# Predictions of a model fitted to DFT

With ML-DFT (r2SCAN), we obtain for Te2FPt5 (Pnnm) a mean interband ε2 from 800 to 2500 nm of 30.
With ML-DFT (r2SCAN), we obtain for Nb7Pt (Fm-3m, no. 225) a states at the Fermi level of 0.8 per eV per atom.